Machine-learning estimates, not calculations

Task: estimate the surrogate HSE06 result for Ba on Al's site next to Ca on Al's site in wurtzite AlN (space group P63mc) (remark: shallow levels aren't counted).
Answer: transition level ε(+/0) measured from the VBM 0.95 eV

Task: estimate the estimated HSE06 result for a pair made of sulfur replacing oxygen and chlorine replacing oxygen in rutile O$_2$Sn (space group P4$_2$/mnm).
Answer: pairing energy (> 0 is attractive) for Cl$_{\mathrm{O}}^{•}$ + S$_{\mathrm{O}}^{••••}$ ⇌ (Cl$_{\mathrm{O}}$–S$_{\mathrm{O}}$)$^{•••••}$ -0.62 eV

Task: estimate the surrogate HSE06 result for a pair made of the vanadium interstitial and the sodium interstitial in Si-I (remark: shallow levels aren't counted).
Answer: transition level ε(+/0) measured from the VBM 0.92 eV

Task: estimate the ML-r²SCAN result for diffusion of oxygen-site sulfur via oxygen vacancies in HfO$_2$ (space group Pca2$_1$) (polar orthorhombic, q=-2).
Answer: migration barrier 3.27 eV

Task: estimate the ML-HSE06 result for a pair made of phosphorus replacing titanium and manganese replacing titanium in anatase O$_2$Ti (space group I4$_1$/amd).
Answer: pairing energy (> 0 is attractive) for neutral pair from neutral constituents 1.58 eV

Task: estimate the ML-predicted HSE06 result for Ti on Ga's site next to interstitial Mn in wurtzite GaN (space group P63mc) (remark: shallow levels aren't counted).
Answer: transition level ε(2+/+) measured from the VBM 1.75 eV

Task: estimate the ML-predicted HSE06 result for a pair made of the oxygen self-interstitial and tungsten replacing yttrium in C-type O$_3$Y$_2$.
Answer: pairing energy (> 0 is attractive) for W$_{\mathrm{Y}}^{×}$ + O$_{\mathrm{i}}$′′ ⇌ (W$_{\mathrm{Y}}$–O$_{\mathrm{i}}$)′′ 0.36 eV

Q: What does surrogate HSE06 give for a pair made of a zinc-on-oxygen antisite and carbon replacing zinc in B4 OZn?
A: The pairing energy (> 0 is attractive) for C$_{\mathrm{Zn}}^{×}$ + Zn$_{\mathrm{O}}^{×}$ ⇌ (C$_{\mathrm{Zn}}$–Zn$_{\mathrm{O}}$)$^{×}$ is 3.15 eV.